Estimated by a model fitted to DFT

We ran estimated r²SCAN+rVV10 on Cmcm TiSi2(010) on F-43m HfPdSn(110) (remark: this method failed a lab check: work of separation) and found that its work of separation per unit area is 2.8 J m-2.
When Na (110) deposited on WO3 (010) (monoclinic tungsten trioxide type) is calculated with estimated r²SCAN+rVV10 (remark: this method failed a lab check: a work of adhesion's change between two substrates), the interface separation energy is 1.69 J m-2.
When Fm-3m Au(111) on Pm-3m Cu3Au(100) is calculated with estimated r²SCAN+rVV10, the work of separation per unit area is 3.28 J m-2.
We ran estimated r²SCAN+rVV10 on CuZn (110) deposited on SrHfO3 (001) (orthorhombic perovskite type) (remark: this method failed a lab check: a work of adhesion's change between two substrates) and found that its interface separation energy is 1.06 J m-2.
We ran estimated r²SCAN+rVV10 on the WS2 (0001)/TlInTe2 (100) interface and found that its work of separation per unit area is 0.2 J m-2.
When the XeF4 (10-2)/Si3Ge (110) [diamond structure (100)] interface is calculated with estimated r²SCAN+rVV10, the work of separation per unit area is 3.91 J m-2.
We ran estimated r²SCAN+rVV10 on the Rh2P (100)/YNi2 (100) interface and found that its work of separation per unit area is 3.94 J m-2.
When the hexagonal NbN (10-10)/Co3O4 (100) interface is calculated with estimated r²SCAN+rVV10 (remark: this method failed a lab check: work of separation), the work of separation per unit area is 2.84 J m-2.
We ran estimated r²SCAN+rVV10 on CoAl (110) deposited on HfSiO4 (100) (zircon type) (remark: this method failed a lab check: a work of adhesion's change between two substrates) and found that its interface separation energy is 0.92 J m-2.
When the BaSiF6 (10-10)/TeO3 (01-12) interface is calculated with estimated r²SCAN+rVV10, the work of separation per unit area is 0.64 J m-2.
When the ThTe (110)/Si3Ge (112) [diamond structure (110)] interface is calculated with estimated r²SCAN+rVV10 (remark: this method failed a lab check: work of separation), the work of separation per unit area is 2.17 J m-2.
We ran estimated r²SCAN+rVV10 on the YAg (110)/Nb3Te (110) interface and found that its work of separation per unit area is 2.97 J m-2.
When the hexagonal C (0001)/YAg (110) interface is calculated with estimated r²SCAN+rVV10, the work of separation per unit area is 0.81 J m-2.
We ran estimated r²SCAN+rVV10 on Fm-3m Ag(111) on Im-3m Nb(110) and found that its work of separation per unit area is 2.92 J m-2.
When the hexagonal La (0001)/Sr2ZnN2 (001) interface is calculated with estimated r²SCAN+rVV10 (remark: this method failed a lab check: work of separation), the work of separation per unit area is 1.47 J m-2.
When Pb(111) on SrMoO4(001) (scheelite structure) is calculated with estimated r²SCAN+rVV10 (remark: this method failed a lab check: a work of adhesion's change between two substrates), the interface separation energy is 0.35 J m-2.
We ran estimated r²SCAN+rVV10 on the TiC (100)/In (101) interface and found that its work of separation per unit area is 1.58 J m-2.
When the Hf3Al3C5 (0001)/MgAg (100) interface is calculated with estimated r²SCAN+rVV10, the work of separation per unit area is 2.38 J m-2.
We ran estimated r²SCAN+rVV10 on the YI3 (0001)/hexagonal BN (0001) interface and found that its work of separation per unit area is 0.24 J m-2.
When the WB (112)/Zr (10-11) interface is calculated with estimated r²SCAN+rVV10, the work of separation per unit area is 4.62 J m-2.
When Ce(001) on W2C(111) (ζ-Fe2N structure) is calculated with estimated r²SCAN+rVV10 (remark: this method has passed no lab check, and failed one on pairs that react), the interface separation energy is 3.72 J m-2.
When the NiMnSb (110)/Sn (100) interface is calculated with estimated r²SCAN+rVV10, the work of separation per unit area is 1.49 J m-2.
We ran estimated r²SCAN+rVV10 on the ThSe2 (101)/Cu2CdSiTe4 (110) interface and found that its work of separation per unit area is 0.47 J m-2.
We ran estimated r²SCAN+rVV10 on the HfTe2 (0001)/InN (10-10) interface (remark: this method failed a lab check: work of separation) and found that its work of separation per unit area is 0.53 J m-2.